README: all listed values are machine-learned estimates of what the stated method would give and should not be cited as calculations or measurements. Some random noise has been added.

With the ML-predicted HSE06 hybrid DFT functional, the binding energy of the complex (neutral pair from neutral constituents, positive if bound) for a complex of a substitutional Ba dopant and interstitial Ru in diamond-cubic germanium works out to about 2.2 eV.
At the ML-predicted HSE06 hybrid DFT level, the pair binding energy (isolated defects minus complex) for neutral pair from neutral constituents for the (Ru_Ge–Cl_i) defect complex in Ge is about 0.9 eV.
Evaluating the binding energy of the complex for neutral defects (positive means attraction) for the Na–C complex (Na_Si–C_i) in Si-I with ML-predicted HSE06 hybrid DFT gives 3.27 eV.
In this work, the E_bind (neutral defects, energy released on pairing) for a pair made of a boron substitutional and cobalt in an interstitial position in diamond-cubic Ge (Fd-3m) at the ML-predicted HSE06 hybrid DFT level is 1.0 eV.
The ML-predicted HSE06 hybrid DFT functional places the E_bind for neutral pair from neutral constituents (> 0 is attractive) for the complex formed by Ga on a lattice site and Br on a lattice site in Si-I at 2.0 eV.
Q: What is the ML-predicted HSE06 hybrid DFT full dissociation energy (cost of separating the cluster into a vacancy and individual dopants, all neutral) for the dopant-decorated vacancy P2SiV in α-Ge? A: about 2.83 eV.
If ML-predicted HSE06 hybrid DFT is used for the Ba-Li pair (Ba_Ge–Li_Ge) in diamond-cubic germanium, the resulting binding energy (positive if they attract) (between neutral defects) is about 2.7 eV.
In the case of the copper–yttrium complex (Cuᵢ–Y_Ge) in diamond-cubic germanium, the pair binding energy (neutral pair from neutral constituents, energy released on pairing) from ML-predicted HSE06 hybrid DFT is 2.52 eV.
This section concerns the ZnBi2V complex in diamond-cubic Ge, whose total binding energy (neutral cluster relative to all its separate neutral parts, positive if bound) in ML-predicted HSE06 hybrid DFT is 4.5 eV.
What does ML-predicted HSE06 hybrid DFT give for the Eb (neutral pair from neutral constituents, positive if bound) of a Cr substitutional on Si complexed with an Al interstitial in zinc-blende GeSi (chemically ordered alloy)? 2.8 eV.
